Surrogate-model predictions

crystal & method & work of separation [J/m²] \\
\hline
film of BP(111)B on Ca₂Pt₃O₈(0001) & surrogate r2SCAN+rVV10 & 2.47 \\